# Surrogate-model predictions for materials that may not exist

amorphous Sn36Al32Zn20Mg12 oxide; ML-r²SCAN+rVV10 (remark: a learned potential made the glass); Young's modulus of elasticity: 131 GPa
amorphous Sb32Se36S32; ML-r²SCAN+rVV10 (remark: a learned potential made the glass); Young's modulus of elasticity: 19.6 GPa
amorphous zinc indium tin oxide (Zn$_{0.44}$In$_{0.3}$Sn$_{0.26}$O$_{1.41}$); ML-r²SCAN+rVV10 (remark: a learned potential made the glass); Young's modulus of elasticity: 109 GPa
amorphous yttrium-carbon (30 at.% Y and 70 at.% C, mass density 3.028 g cm⁻³); ML-r²SCAN+rVV10 (remark: a learned potential made the glass); Young's modulus of elasticity: 260 GPa
amorphous As29Ge47Se24; ML-r²SCAN+rVV10 (remark: a learned potential made the glass); Young's modulus of elasticity: 42.4 GPa
amorphous P$_{0.63}$Zn$_{0.37}$O$_x$; ML-r²SCAN+rVV10 (remark: a learned potential made the glass); Young's modulus of elasticity: 54 GPa
amorphous Al–C–H (20 at.% Al, 51 at.% C and 29 at.% H, mass density 2.325 g cm⁻³); ML-r²SCAN+rVV10 (remark: a learned potential made the glass); Young's modulus of elasticity: 193 GPa
amorphous Zr-La-O-N (cation ratio Zr:La = 79:21, N/(N+O) = 0.5); ML-r²SCAN+rVV10 (remark: a learned potential made the glass); Young's modulus of elasticity: 125 GPa
amorphous Sb32In9Se39Nb20; ML-r²SCAN+rVV10 (remark: a learned potential made the glass); Young's modulus of elasticity: 36.4 GPa
amorphous W$_{0.46}$Sc$_{0.3}$Hf$_{0.24}$O$_x$; ML-r²SCAN+rVV10 (remark: a learned potential made the glass); Young's modulus of elasticity: 70 GPa
Fe–Zr–P glass (73 at.% Fe, 10 at.% Zr and 17 at.% P); ML-r²SCAN (remark: a learned potential made the glass; the modulus is about 15% above a fully relaxed glass's); Young's modulus of elasticity: 140 GPa
amorphous Zr-Lu-O-N (cation ratio Zr:Lu = 66:34, N/(N+O) = 0.13); ML-r²SCAN+rVV10 (remark: a learned potential made the glass); Young's modulus of elasticity: 134 GPa
amorphous Ge16Se46Si38; ML-r²SCAN+rVV10 (remark: a learned potential made the glass); Young's modulus of elasticity: 31.2 GPa
amorphous Ag–Si–S (46 at.% Ag, 15 at.% Si and 39 at.% S); ML-r²SCAN+rVV10 (remark: a learned potential made the glass); Young's modulus of elasticity: 40.8 GPa
amorphous Sn60Ga31In9 oxide; ML-r²SCAN+rVV10 (remark: a learned potential made the glass); Young's modulus of elasticity: 129 GPa
amorphous Zn$_{0.55}$W$_{0.18}$In$_{0.14}$Mg$_{0.13}$O$_x$; ML-r²SCAN+rVV10 (remark: a learned potential made the glass); Young's modulus of elasticity: 84 GPa
amorphous In$_{0.62}$La$_{0.31}$Si$_{0.07}$O$_x$; ML-r²SCAN+rVV10 (remark: a learned potential made the glass); Young's modulus of elasticity: 90 GPa
amorphous Ge27As14Te29Se30; ML-r²SCAN+rVV10 (remark: a learned potential made the glass); Young's modulus of elasticity: 20.0 GPa
amorphous Zr$_{0.42}$Ge$_{0.38}$P$_{0.2}$O$_x$; ML-r²SCAN+rVV10 (remark: a learned potential made the glass); Young's modulus of elasticity: 77 GPa
Ti–Ni–Ta glass (49 at.% Ti, 34 at.% Ni and 17 at.% Ta); ML-r²SCAN (remark: a learned potential made the glass; the modulus is about 15% above a fully relaxed glass's); Young's modulus of elasticity: 106 GPa
amorphous Ge–As–Se–S (46 at.% Ge, 26 at.% As, 17 at.% Se and 11 at.% S); ML-r²SCAN+rVV10 (remark: a learned potential made the glass); Young's modulus of elasticity: 41.7 GPa
amorphous S35Hf25Ga22Si18 oxide; ML-r²SCAN+rVV10 (remark: a learned potential made the glass); Young's modulus of elasticity: 65 GPa
amorphous Zr$_{0.59}$La$_{0.2}$Hf$_{0.16}$Si$_{0.05}$O$_x$; ML-r²SCAN+rVV10 (remark: a learned potential made the glass); Young's modulus of elasticity: 122 GPa
amorphous Al–La–Se (69 at.% Al, 13 at.% La and 18 at.% Se); ML-r²SCAN+rVV10 (remark: a learned potential made the glass); Young's modulus of elasticity: 68 GPa
amorphous Hf36Ga9S38Te17; ML-r²SCAN+rVV10 (remark: a learned potential made the glass); Young's modulus of elasticity: 63 GPa
amorphous Si51Ga32Ca17 oxide; ML-r²SCAN+rVV10 (remark: a learned potential made the glass); Young's modulus of elasticity: 71 GPa
amorphous As15Ge9Te53P23; ML-r²SCAN+rVV10 (remark: a learned potential made the glass); Young's modulus of elasticity: 21.7 GPa
amorphous Ta50Si34Ti16 oxide; ML-r²SCAN+rVV10 (remark: a learned potential made the glass); Young's modulus of elasticity: 80 GPa
amorphous Sn$_{0.7}$In$_{0.21}$Si$_{0.09}$O$_x$; ML-r²SCAN+rVV10 (remark: a learned potential made the glass); Young's modulus of elasticity: 118 GPa
amorphous Si43Hf38Ti19 oxide; ML-r²SCAN+rVV10 (remark: a learned potential made the glass); Young's modulus of elasticity: 92 GPa
amorphous Ta$_{0.53}$Ti$_{0.47}$O$_x$; ML-r²SCAN+rVV10 (remark: a learned potential made the glass); Young's modulus of elasticity: 100 GPa
amorphous W37B51Mn12; ML-r²SCAN (remark: a learned potential made the glass; the modulus is about 15% above a fully relaxed glass's); Young's modulus of elasticity: 277 GPa